formula	space group	system	functional	remark	result
Ca8As2S5	No. 36	(010) slab, from the bulk band edges	ML-DFT-HSE06	-	ionization potential 3.81 eV
CaCO3 (calcium carbonate)	No. 62	-	ML-DFT-HSE06	-	electronic permittivity 2.63
InGaAs2–Ti0.9Sm0.1O1.19N0.51 interface	-	-	ML-r2SCAN with hybrid band edges	a learned potential made the glass; this method failed a lab check; 4f levels left out	electron barrier 1.11 eV
amorphous NaTiOx (Na:Ti = 74:26)	-	-	ML-r2SCAN with HSE06's shift	a learned potential made the glass; this method failed a lab check	estimated Tauc gap 4.37 eV
Nb4InGa2Sn2Ru6	No. 156	-	ML-DFT-r2SCAN	without LO-TO splitting	highest zone-center phonon 254 cm-1
vanadium iridium germanide V12IrGe3	No. 47	(130) slab	ML-RPBE	-	adsorption energy of N by RPBE -2.36 eV
ordered Sr0.5Ca0.5CO3	No. 26	substitutional Li impurity at the Sr site (Li_Sr)	ML-DD-RSH-CAM	further charges may be stable	transition level above valence band (0/-1) 2.60 eV
GaN–Sc0.7La0.3O1.5 interface	-	-	ML-r2SCAN with hybrid band edges	a learned potential made the glass; this method failed a lab check	electron barrier 1.73 eV
Ba2Ag2TeSeF2	No. 99	-	ML-DFT-HSE06	-	electronic permittivity 5.19
amorphous SiO2/HfO2 stack with a layer of samarium oxide	-	-	ML-DFT-r2SCAN	a learned potential made the glass; this method failed a lab check; the HfO2 is largely crystalline	threshold shift -0.492 V
FeSi2P4	Cm	(40-3) surface, from the bulk band edges	ML-DFT-r2SCAN	-	ionization potential 5.47 eV
BaCu2SnS4 (CBTS)	No. 154	(11-20) slab	ML-r2SCAN+rVV10	-	ionization potential 4.79 eV
La-Ni compound LaNi	No. 221	(111) slab	ML-DFT-r2SCAN	-	surface energy 0.86 J/m2
cubic OsSi(100) grown on rhombohedral RbLaO2(10-14)	-	-	ML-r2SCAN+rVV10 with HSE06 band edges	-	valence offset (film less substrate) 2.76 eV
sodium protactinium sulfide NaPaS3	No. 148	-	ML-r2SCAN+rVV10	-	electron effective mass 15.4 m_e
Ba3V gate electrode on ZrO2	-	-	ML-DFT-r2SCAN	a learned potential made the glass	unrelaxed work of separation 3.06 J/m²